Estimates, from a fitted model

# ML-estimated band gap [eV]; ML-estimated bulk modulus [GPa]; ML-estimated thermal conductivity λ [W/(m K)]; ML-estimated heat of formation [eV/atom]
W0.94Te0.06Mo2O6 (P42/mnm): 0.88 222 10 -2.05
Co2Ce2O7Si: 2.81 133 2.5 -2.89
Al1.98Cr0.02O3: 5.92 246 23 -3.46
Ba0.2Sr1.8NiWO6: 3.20 148 2.7 -2.62
Cd0.18Hg2.82C2Cl2N4: 3.37 26.6 1.1 0.09
SnCs2H4I2: 3.69 10.5 0.78 -0.63
Ca3SbCo3Si2O14: 2.93 112 1.7 -2.46
Cd12Si17Gd8O58: 4.96 123 2.5 -2.89
Cd0.98Zn0.02Te: 1.51 41.3 3.7 -0.51
ScP4H3O9: 6.56 21.8 3.4 -2.13
Fe0.3Ni0.7S2: 0.45 91 4.1 -0.46
SiH4P4O10: 7.39 21.1 2.8 -1.93
ZrSe1.8S0.2: 1.07 37.2 4.0 -1.53
Al0.85B0.15N: 5.83 213 10 -1.53
TmIn3Te6: 0.80 28.1 0.63 -0.68
Nd3WF3O6: 3.82 126 1.7 -3.54
Ge2H6S: 5.05 8.1 4.4 0.01
BiLiP2Se6: 1.32 29.4 1.0 -0.39
K0.1Tl1.9MoO4: 3.39 25.0 0.9 -1.58
CsInI4O12: 4.14 24.7 1.0 -0.74
Ge0.04Sn0.96S (Pnma): 1.12 35.1 1.2 -0.52
Ho2TiZnO6: 3.62 168 2.2 -3.33
HgH4C3S0.9O0.1IN3: 2.92 10.3 1.0 0.07
KYbO2 (R-3m): 4.44 91 4.3 -3.01
Al5Te6: 2.06 25.9 2.4 -0.57
CdAl5TeAs5: 1.96 67 6.0 -0.55
TaCsSe3: 0.74 22.0 0.57 -1.14
Al2SiO4Cl2: 7.87 64 5.8 -2.95
AlTe: 2.08 27.9 7.9 -0.52
Sr0.95Ba0.05Mg5Bi4: 0.10 37.8 1.8 -0.51
CsScSe2: 2.38 41.7 1.4 -1.84
Sn2SbS1.82Se0.18I3: 1.59 20.0 0.51 -0.40